Surrogate-model predictions

We ran ML-predicted HSE06 on a single Hf vacancy with In substituting for Hf as its nearest neighbour in monoclinic HfO2 (remark: shallow levels aren't counted) and found that its transition level above valence band (-3/-5) is 2.44 eV.
We ran estimated HSE06 on In on Al's site next to interstitial Cu in alpha-Al2O3 (remark: shallow levels aren't counted) and found that its transition level above valence band (+2/+1) is 2.71 eV.
We ran ML-predicted HSE06 on the silicon vacancy paired with a Fe_i interstitial in diamond cubic Si (space group Fd-3m) (remark: shallow levels aren't counted) and found that its transition level above valence band (+1/0) is 0.12 eV.
When N at an interstitial site with Mo on the Al sublattice as its nearest neighbour in wurtzite AlN is calculated with ML-estimated HSE06, the binding energy of the neutral pair is 2.98 eV.
When W_Si with a neighbouring V_Si [0] in SiC (4H) is calculated with surrogate r2SCAN, the migration barrier is 5.6 eV.
When a single N atom replacing O as a nearest neighbour of a single Ca atom replacing Ge in rutile GeO2 (space group P42/mnm) is calculated with estimated HSE06, the binding energy associated with Ca_Ge(-1) + N_O(0) → Ca_Ge–N_O(-1) is 0.34 eV.
We ran ML-estimated HSE06 on the Be_Zr-V_O pair in monoclinic ZrO2 (remark: shallow levels aren't counted) and found that its +2/0 level, VBM-referenced is 1.17 eV.
When a Cr atom at an interstitial site beside Y at a Ga site in β-Ga2O3 is calculated with ML-HSE06, the reaction energy gain for Y_Ga(0) + Cr_i(+2) → Y_Ga–Cr_i(+2) is 0.07 eV.